indium-silicon-tellurium glass (26 at.% In, 7 at.% Si and 67 at.% Te) by ML-r2SCAN+rVV10 (remark: a learned potential made the glass) -> E_form -0.18 eV per atom
Al25.9Y12.3La7.3O27.3N27.3 glass by ML-r2SCAN+rVV10 (remark: a learned potential made the glass) -> E_form -2.45 eV per atom
W14.3Zn8.4Ga6.2Ti3.6O67.6 glass by ML-r2SCAN+rVV10 (remark: a learned potential made the glass) -> E_form -2.20 eV per atom
germanium-tellurium-selenium glass (54 at.% Ge, 18 at.% Te and 28 at.% Se) by ML-r2SCAN+rVV10 (remark: a learned potential made the glass) -> E_form -0.02 eV per atom
glassy iron-tantalum-tin-boron (78 at.% Fe, 10 at.% Ta, 6 at.% Sn and 6 at.% B) by ML-DFT-r2SCAN (remark: a learned potential made the glass) -> E_form 0.13 eV per atom
amorphous As37Si29Te34 by ML-r2SCAN+rVV10 (remark: a learned potential made the glass) -> E_form 0.06 eV per atom
amorphous Co73W10Nb11Cr6 by ML-DFT-r2SCAN (remark: a learned potential made the glass) -> E_form 0.19 eV per atom
Ge18.1Al8.7Zr8O65.2 glass by ML-r2SCAN+rVV10 (remark: a learned potential made the glass) -> E_form -2.49 eV per atom
amorphous Hf58Ni21Al11Si10 oxide by ML-r2SCAN+rVV10 (remark: a learned potential made the glass) -> E_form -3.32 eV per atom
iron-boron glass (41 at.% Fe and 59 at.% B) by ML-DFT-r2SCAN (remark: a learned potential made the glass) -> E_form 0.01 eV per atom
Si32.8B6.7O30.3N30.3 glass by ML-r2SCAN+rVV10 (remark: a learned potential made the glass) -> E_form -1.85 eV per atom
indium-germanium-selenium glass (7 at.% In, 20 at.% Ge and 73 at.% Se) by ML-r2SCAN+rVV10 (remark: a learned potential made the glass) -> E_form -0.19 eV per atom
glassy zirconium-titanium-tantalum-boron (56 at.% Zr, 20 at.% Ti, 6 at.% Ta and 18 at.% B) by ML-DFT-r2SCAN (remark: a learned potential made the glass) -> E_form -0.04 eV per atom
glassy copper-phosphorus (86 at.% Cu and 14 at.% P) by ML-DFT-r2SCAN (remark: a learned potential made the glass) -> E_form 0.02 eV per atom
Hf20.9Si7.8Nb3.9O67.3 glass by ML-r2SCAN+rVV10 (remark: a learned potential made the glass) -> E_form -3.40 eV per atom
glassy iron-tantalum-boron (63 at.% Fe, 7 at.% Ta and 30 at.% B) by ML-DFT-r2SCAN (remark: a learned potential made the glass) -> E_form -0.03 eV per atom